Surrogate-model predictions for real and hypothetical materials (not first-principles results)

Task: estimate the ML-DFT-r2SCAN result for Ru solute in Au at 600 K.
Answer: Gibbs free energy of grain boundary segregation -0.1 eV